| Compound | Symmetry | Method | B_0 [GPa] |
|---|---|---|---|
| orthorhombic CsH2O2 | Pnma, orthorhombic | ML-r2SCAN | 20.4 |